Surrogate-model predictions for materials that may not exist.

According to ML-r2SCAN, SrBiTe2F in Cmcm (remark: without LO-TO splitting) has a highest Γ-point phonon frequency of 253 cm^-1.

According to ML-r2SCAN+rVV10, a hexagonal LiPd (10-11)/cubic barium stannate (100) junction, fit 3 (remark: this method failed a lab check) has a work of separation of 2.5 J/m2.

According to ML-r2SCAN+rVV10, the (210) surface of LuRh3C in Pm-3m has an electron work function of 4.1 eV.

According to ML-r2SCAN, Ca16Hf7SiO32 in P2/m has a predicted band gap of 4.2 eV.